Estimates, from a fitted model

Each compound, then its ML-estimated formation enthalpy per atom [eV/atom]
H2O5SeZn | -1.15
C0.1Hf0.9O2 | -3.63
Rb3B2WN5 | -0.75
tetragonal Cl2HRb (I4/mcm) | -1.53
Dy2O7Os2 | -2.43
orthorhombic CoY (Cmcm) | -0.17
Ge2Pd | -0.34
O4Rb3Si | -2.43